Neural-network predictions for possibly hypothetical materials (not first-principles results).

ML-r2SCAN+U run on Co₂CrO₆ [P1, triclinic], (010)-oriented surface finished: surface energy σ = 0.67 J m-2
ML-r2SCAN+U run on Sb2OI3 [C2/m] finished: hole effective mass = 1.12 m0
ML-DFT-r2SCAN run on NaSbTeO₆ [P3̄1c, trigonal] finished: formation enthalpy = -1.46 eV atom⁻¹
ML-r2SCAN with hybrid band edges run on a-Al₀.₇Mg₀.₃O₀.₉₈N₀.₂₅–4H-SiC interface (remark: a learned potential made the glass; this method failed a lab check) finished: conduction band offset (CBO, Al₀.₇Mg₀.₃O₀.₉₈N₀.₂₅ relative to 4H-SiC) = 0.44 eV
ML-r2SCAN with HSE06 band edges run on ScAg₄–β-Ga₂O₃(010) interface (remark: this method failed a lab check) finished: Ec − EF at the interface = 0.17 eV
ML-r2SCAN+rVV10 run on Na₂MgCl₄ [Imma, orthorhombic] (remark: without LO-TO splitting) finished: highest phonon wavenumber at q = 0 (without LO–TO splitting) = 326 cm⁻¹
ML-DFT-r2SCAN run on amorphous YSiOxNy (Y:Si = 51:49, O:N = 83:17) (remark: a learned potential made the glass) finished: energy of formation = -3.04 eV atom⁻¹
ML-r2SCAN+rVV10 with HSE06 band edges run on ZnAl₂O₄(100) with a trigonal SiO₂(101̄1) overlayer finished: valence band lineup (SiO₂ measured from ZnAl₂O₄) = -0.83 eV
ML-r2SCAN+rVV10 run on amorphous As₁₅S₅₁Se₃₄ (remark: a learned potential made the glass) finished: density (d) = 3.16 g cm⁻³
ML-DFT-r2SCAN run on SmRh₂O₂C [I4/mmm, tetragonal], (001)-oriented surface finished: work function Φ = 4.53 eV
ML-DFT-HSE06 run on Ca₂PtO₄ [P4₁22, tetragonal] finished: optical dielectric constant = 4.14
ML-DFT-r2SCAN run on TaV12Al3 [Pmmm], (102) surface finished: work function Φ = 4.04 eV
ML-r2SCAN+U run on Lu2NiO4 [P21] finished: hole effective mass = 3.5 m0
ML-DFT-r2SCAN run on CaSi₁₀Mo₃Pd₂ [Pnma, orthorhombic] finished: bulk resistivity at room temperature = 70 μΩ cm
ML-HSE06 + spin-orbit coupling run on In₀.₀₆₂₅Al₀.₅Ga₀.₄₃₇₅As/AlP (substrate: GaAs(001)) (remark: this method failed a lab check) finished: conduction band lineup (AlP measured from In₀.₀₆₂₅Al₀.₅Ga₀.₄₃₇₅As) = -0.68 eV
ML-DFT-r2SCAN run on Ba₂Sc₂Si₂O [I4/mmm, tetragonal] finished: free-carrier plasma frequency = 1.01 eV
ML-r2SCAN+rVV10 with HSE06 band edges run on WSe₂(0001) covered by ErMg(110) (remark: this method failed a lab check; 4f levels left out) finished: Ec − EF at the interface = 0.48 eV
ML-DFT-HSE06 run on Np₃Pa₃Tl₆CrSi₁₁O₄₃ [P1, triclinic], (100)-oriented surface, from the bulk band edges finished: E_vac − E_VBM = 7.11 eV
ML-DFT-HSE06 run on MgCo(SeO4)2 [P-3m1], (0001) surface, from the bulk band edges finished: E_vac − E_VBM = 8.00 eV
ML-DD-RSH-CAM run on BaGa₂Si₂O₈ [C2/c, monoclinic], strontium substitutional on gallium (remark: further charges may be stable) finished: acceptor ionization energy (-/0) = 3.36 eV
ML-DFT-r2SCAN run on amorphous Al₀.₅₅Si₀.₃₂Ba₀.₁₃O₁.₅₉₅ (remark: a learned potential made the glass) finished: DC dielectric constant = 7.49
ML-DFT-HSE06 run on C₆H₈N₂O₆ [C2/c, monoclinic], carbon vacancy defect (remark: further charges may be stable) finished: acceptor ionization energy (-/0) = 3.44 eV
ML-r2SCAN and r2SCAN+rVV10 run on SiSeF₈ [P1, triclinic] finished: static k value = 5.02
ML-r2SCAN+rVV10 with HSE06 band edges run on InSe(0001) [P6̄m2] with a Mg₂PN₃(100) overlayer finished: valence band lineup (Mg₂PN₃ measured from InSe) = 0.70 eV
an ML model of a dielectric-dependent hybrid + spin-orbit coupling run on β-(Al₀.₇₅In₀.₂₅)₂O₃/β-Al₀.₅In₀.₂₅Ga₁.₂₅O₃ (substrate: β-Ga₂O₃(010)) (remark: this method failed a lab check) finished: conduction band lineup (β-Al₀.₅In₀.₂₅Ga₁.₂₅O₃ measured from β-Al₁.₅In₀.₅O₃) = -0.58 eV
ML-DFT-r2SCAN run on AcSbO₄ [P2₁/c, monoclinic] finished: static k value = 14.7
ML-DFT-HSE06 run on gadolinium orthoferrite (GdFeO₃) finished: optical dielectric constant = 5.13
ML-DFT-r2SCAN run on Mo, Ir as a dilute alloying solute finished: enthalpy of solution from the pure element = 0.34 eV
ML-r2SCAN+U run on Ca₂ZrO₄ [Fd3̄m, cubic] finished: shear modulus = 55 GPa
ML-DFT-r2SCAN run on Y2GaAlO6 [P21/c] finished: directionally averaged lattice thermal conductivity κl at room temperature for a monoisotopic composition (Peierls–Boltzmann equation, r2SCAN) = 8.0 W/(m·K)
ML-DFT-HSE06 run on CuPO3F·2H2O [P21/c] finished: predicted VBM–CBM gap = 4.48 eV
ML-HSE06 + spin-orbit coupling run on SiSn (Sn content 9.375%)/SiSn (Sn content 6.25%) (substrate: GaAs(110)) (remark: this method failed a lab check) finished: conduction band lineup (Si₀.₉₃₇₅Sn₀.₀₆₂₅ measured from Si₀.₉₀₆₂₅Sn₀.₀₉₃₇₅) = -0.04 eV